ML-r2SCAN meta-GGA predicts that Ti4NiMg3O12 (#148) has a K/μ of 2.00.